Surrogate-model predictions

Q: What does ML-HSE06 give for the O(i)-W(Hf) associate in ferroelectric orthorhombic HfO2 (remark: shallow levels aren't counted)?
A: The transition level (8-/6-) above E_v is 5.83 eV.